# Output of a DFT surrogate for possibly hypothetical materials

rubidium lanthanum copper selenide (RbLa2CuSe4) [Cm] | ML-r2SCAN+rVV10 | mean electron mass: 0.75 electron masses
barium hafnium nitride (BaHfN2) [P4/nmm], N_i defect | ML-r2SCAN with HSE06 band edges (remark: further charges may be stable) | transition level above valence band (0/-1): 1.40 eV